Machine-learning estimates for materials that may not exist (not calculations)

- W3Cr on amorphous Al2O3: ML-DFT-r2SCAN (remark: a learned potential made the glass) W$_{sep}$ (unrelaxed) 2.49 J m⁻²
- 1L ZrNCl contacted by TiN (100): ML-r2SCAN+rVV10 W$_{ad}$ (unrelaxed) 0.80 J m⁻²
- AgBa$_2$RbBrF$_{14}$ in Immm: ML-DFT-HSE06 predicted E$_g$ 2.72 eV
- Ga$_2$SrAs$_2$O$_7$ (10$\bar{1}$1) in R$\bar{3}$: ML-DFT-r2SCAN valence band maximum below the vacuum level 5.70 eV
- GaAs/In$_{0.4375}$Al$_{0.5}$Ga$_{0.0625}$P, strained to In$_{0.5625}$Ga$_{0.4375}$P (001): ML-HSE06+SOC (remark: this method failed a lab check) VBO (first layer − the second layer) 0.75 eV
- HfMg on amorphous Al2O3: ML-DFT-r2SCAN (remark: a learned potential made the glass; this method failed a lab check) WF_eff 3.42 eV
- ordered GeTe$_{0.25}$Se$_{0.75}$ in Pmn2$_1$, Co at the Ge position (Co$_{Ge}$): an ML model of the study of a defect (r2SCAN+rVV10, against HSE06's band edges) (remark: further charges may be stable) mid-gap defect formation energy in the most favourable chemical-potential limit 0.80 eV
- Ta20C19 in C2/m: ML-DFT-r2SCAN predicted E$_g$ 0.00 eV